Estimates for ideal, clean interfaces

## cubic ZrW<sub>2</sub>(110)/monoclinic tantalum diantimonide (20-1)
surrogate r²SCAN+rVV10 results
W<sub>sep</sub>: 3.26 J/m2